Neural-network predictions for real and hypothetical materials.

We ran ML-HSE06 on O on F's site in BaZn2(CO3)2F2 (Cmcm) (remark: further charges may be stable) and found that its transition level above valence band (+1/0) is 0.14 eV. When a selenium-on-magnesium antisite defect in Mg₂P₂Se₆ (R3̄) is calculated with ML-r2SCAN with HSE06 band edges (remark: further charges may be stable), the transition level above valence band (+1/0) is 0.53 eV. When a dysprosium-for-magnesium substitution in Mg₃MoN₄ (Pmn2₁) is calculated with ML-r2SCAN with HSE06 band edges (remark: further charges may be stable; 4f levels left out), the transition level above valence band (+1/0) is 3.37 eV. We ran ML-HSE06 on an antimony-for-nitrogen substitution in Zr₂N₂Se (P6₃/mmc) (remark: further charges may be stable) and found that its transition level above valence band (+1/0) is 0.68 eV. We ran ML-r2SCAN+rVV10 with HSE06 band edges on F on Te's site in KBa2NaTe6As2 (Cmm2) (remark: further charges may be stable) and found that its transition level above valence band (+1/0) is 0.59 eV. When a vanadium-for-beryllium substitution in HgBeS₂ (Pna2₁) is calculated with ML-r2SCAN with HSE06 band edges (remark: further charges may be stable), the transition level above valence band (+1/0) is 2.05 eV. When a magnesium-for-copper substitution in Cu₂HfTe₂Se (C2/m) is calculated with ML-r2SCAN with HSE06 band edges (remark: further charges may be stable), the transition level above valence band (+1/0) is 0.75 eV. When Mn on Mg's site in Ca2Mg2GeSi (P4mm) is calculated with ML-HSE06 (remark: further charges may be stable), the transition level above valence band (+1/0) is 0.01 eV.